Learned estimates of DFT results for known or invented materials (not simulated directly):

With ML-DFT (r2SCAN), we obtain for tetraphosphorus tetrasulfide (space group C2/c, No. 15) a shear modulus μ of 4.50 GPa.

Calculations on Rb4ZnCuGeF12 (space group I41md, No. 109) with ML-r2SCAN+U+rVV10 yield a shear modulus μ of 20.5 GPa.

Calculations on ZrAl3Ga6Pb2O18 (space group P1, No. 1) with ML-DFT (r2SCAN) yield a shear modulus μ of 55 GPa.

Calculations on Ti4Ir2Pt3 (space group C2/m, No. 12) with ML-DFT (r2SCAN) yield a shear modulus μ of 83 GPa.

Calculations on Sn3WO6 (space group P63, No. 173) with ML-DFT (r2SCAN) yield a shear modulus μ of 14.1 GPa.

Calculations on TiSn2O6 (space group P-421c) with ML-r2SCAN+rVV10 yield a shear modulus μ of 100 GPa.

Calculations on MgSi5N6 (space group P31m, No. 157) with ML-DFT (r2SCAN) yield a shear modulus μ of 121 GPa.

Calculations on Dy3Er9Ni6Pd2 (space group R-3, No. 148) with ML-DFT (r2SCAN) yield a shear modulus μ of 21.7 GPa.

Calculations on LiMgZnAsS (space group P3m1) with ML-DFT (PBEsol) yield a shear modulus μ of 34.7 GPa.

With ML-DFT (r2SCAN), we obtain for Cr2O (space group Pbcn, No. 60) a shear modulus μ of 73 GPa.

With ML-DFT (r2SCAN), we obtain for EuCoGe (space group Imm2, No. 44) a shear modulus μ of 36.6 GPa.

With ML-DFT (r2SCAN), we obtain for Sr21Mg8Pb7 (space group Fm-3m) a shear modulus μ of 15.9 GPa.

Calculations on SnGeO3 (space group Pmma, No. 51) with ML-r2SCAN+U yield a shear modulus μ of 29.2 GPa.

Calculations on AlHfSn2O6 (space group R3) with ML-r2SCAN+U yield a shear modulus μ of 31.2 GPa.

Calculations on Ni3Co3Te8 (space group R-3m, No. 166) with ML-DFT (r2SCAN) yield a shear modulus μ of 37.9 GPa.

With ML-r2SCAN+rVV10, we obtain for Sr12Ni6Zn (space group I-4m2) a shear modulus μ of 11.6 GPa.

With ML-DFT (r2SCAN), we obtain for La2Ga2Cu7Sn3Pt4 (space group Cm, No. 8) a shear modulus μ of 38.5 GPa.

With ML-DFT (r2SCAN), we obtain for Tb4C2N (space group R-3m) a shear modulus μ of 39.9 GPa.

Calculations on SrMg3SiN4 (space group P42/m) with ML-r2SCAN+rVV10 yield a shear modulus μ of 80 GPa.

With ML-DFT (r2SCAN), we obtain for Zr3InC2Au (space group P2/m) a shear modulus μ of 75 GPa.

Calculations on Li3ZnAg6 (space group P4mm) with ML-DFT (r2SCAN) yield a shear modulus μ of 20.9 GPa.

Calculations on PdPt47Sn6 (space group P1) with ML-DFT (r2SCAN) yield a shear modulus μ of 52 GPa.

Calculations on Li2CdBr4 (space group R-3m, No. 166) with ML-r2SCAN+rVV10 yield a shear modulus μ of 10.5 GPa.

With ML-r2SCAN+U, we obtain for Sr3Ti5Cu4Ag4O16 (space group P21, No. 4) a shear modulus μ of 43.9 GPa.

With ML-DFT (r2SCAN), we obtain for ZrAu3Ge2 (space group Pnma, No. 62) a shear modulus μ of 32.0 GPa.

With ML-DFT (r2SCAN), we obtain for HfTa2Co2CuZnSn2 (space group P3m1) a shear modulus μ of 72 GPa.

Calculations on Pd2Pt3Cu (space group P-3m1, No. 164) with ML-DFT (r2SCAN) yield a shear modulus μ of 70 GPa.

Calculations on Nd6Zr4Nb5As6P9 (space group P4/nmm, No. 129) with ML-DFT (r2SCAN) yield a shear modulus μ of 61 GPa.

Calculations on PbCuScSe2S (space group Cmcm) with ML-r2SCAN+D4 yield a shear modulus μ of 33.5 GPa.

With ML-DFT (r2SCAN), we obtain for Ba2ZrSnSi2O10 (space group P-1, No. 2) a shear modulus μ of 52 GPa.

With ML-r2SCAN+rVV10, we obtain for Sr2PtAgSn2 (space group Pmc21, No. 26) a shear modulus μ of 27.6 GPa.

Calculations on Ca2Ir8P (space group Amm2) with ML-DFT (r2SCAN) yield a shear modulus μ of 84 GPa.